Learned estimates of DFT results for possibly hypothetical materials.

With ML-HSE06, we obtain for Ba₂Pd₄Bi₃As (P-4m2) a predicted band gap of 0.00 eV.
Calculations on FeRu deposited on a-HfSiO₄, interfacial oxygen 4.5 nm⁻² with ML-r2SCAN (remark: a learned potential made the glass) yield a unrelaxed work of separation of 1.27 J/m².
Calculations on CoO(CO₂)F (P-1) (300 K) with ML-r²SCAN+U yield an isotopically pure lattice thermal conductivity of 5.4 W/(m K).
With ML-r2SCAN, we obtain for a neutral Mo vacancy defect (v_Mo) in Y₃CrMoO₆S₃ (P6₃/m) (Mo-rich growth conditions) a defect formation energy of 8.76 eV.
Calculations on the (0001) surface of ZrTi3N2 (R-3m) with ML-r2SCAN yield a surface energy of 2.28 J/m2.
With ML-r2SCAN, we obtain for Mg3Ga8Ni4Pt2 (R-3m) a predicted band gap of 0.00 eV.
Calculations on glassy Sb–Te–Se (63 at.% Sb, 7 at.% Te and 30 at.% Se) with ML-r²SCAN+rVV10 (remark: a learned potential made the glass) yield a formation energy of -0.03 eV/atom.
Calculations on the (110) surface plane of Sr₂NiTeO₆ (Fm-3m) (from the bulk band edges) with ML-r²SCAN+U yield an ionization energy of 6.81 eV.
Calculations on the Cd(0001)–YB₂(10−11) interface with ML-r²SCAN+rVV10 (remark: this method failed a lab check) yield a work of separation of 1.64 J/m².
Calculations on Y₁₀Al₄NiTe₃ (I4/mcm) with ML-r2SCAN (remark: without LO-TO splitting) yield a top optical phonon of 301 cm-1.
With ML-r²SCAN+rVV10, we obtain for Pt3Sn(111) on CaSnO3(001) (orthorhombic perovskite structure) (remark: this method failed a lab check) a work of separation of 1.42 J/m².
Calculations on RbCs₃Ag₂As₂ (Pm) with ML-r²SCAN+rVV10 yield a hole mass of 2.93 m_e.
With ML-r2SCAN, we obtain for Y2Mg2MnRu7 (F-43m) a plasma frequency of 3.52 eV.
Calculations on the (100) surface plane of AcNi₂Ga₄ (Pnma) with an ML model of the study of adsorption in HSE06+D4 (starting from r²SCAN's structures) yield an adsorption energy of H by HSE06+D4 of -0.50 eV.
With ML-HSE06 + spin-orbit coupling, we obtain for the interface of Si₀.₅₆₂₅Ge₀.₃₄₃₇₅Sn₀.₀₉₃₇₅ with Si₀.₄₀₆₂₅Ge₀.₅Sn₀.₀₉₃₇₅ on a (001) Si substrate (remark: this method failed a lab check) an electron barrier from the first layer into the second of 0.05 eV.
With ML-HSE06 + spin-orbit coupling, we obtain for the interface of Ga₀.₈₁₂₅In₀.₁₈₇₅Sb with In₀.₆₂₅Ga₀.₃₇₅As₀.₅P₀.₅ on a (001) GaSb substrate (remark: this method failed a lab check) a hole barrier from the first layer into the second of 0.60 eV.